Approximate values from a learned model (not first-principles results).

ML-DFT-r2SCAN gives monoclinic RhTh3Te2 (space group No. 12) a colour CIELAB (L*) of 63.1.
ML-DFT-r2SCAN gives monoclinic AuNi2Sr8 (space group No. 12) a states at Fermi level of 0.70 per eV per atom.
ML-DFT-r2SCAN predicts that rhombohedral ThTb2MgIn4 (space group No. 166) has a reflectance (650 nm) of 61.6 %.
ML-DFT-r2SCAN gives tetragonal Au4PdSe (space group No. 123) an elastic constant (C44) of 17.3 GPa.
ML-r2SCAN+U predicts that the (010) facet of triclinic CaCr2(P2O7)2 (space group No. 2) (from the bulk band edges) has an electron affinity of 3.78 eV.
ML-DFT-r2SCAN predicts that tetragonal Ba4As2O (space group No. 139) has a Debye temperature of the mean phonon frequency of 208 K.
ML-DFT-r2SCAN gives HfVW6 (space group P4/mmm) an elastic constant (C44) of 94.8 GPa.
ML-r2SCAN+rVV10 predicts that monoclinic ordered Ba0.5Sr0.5MnSe2 (space group No. 10) has a cohesive energy with spin-orbit coupling of 4.26 eV/atom.
ML-DFT-r2SCAN gives orthorhombic ZrCuInGa (space group No. 47) an elastic constant (C66) of 76.4 GPa.
ML-DFT-r2SCAN gives hexagonal Nb4CuC3 (space group No. 194) an interband ε2 (0.5 eV) of 53.
ML-DFT-r2SCAN predicts that hexagonal Ba3Ga3Au2 (space group No. 189) has a cohesive energy of 3.25 eV/atom.
ML-DFT-r2SCAN predicts that tetragonal Sr4Mn2Te15Cl6 (space group No. 115) has a states at Fermi level of 0.188 per eV per atom.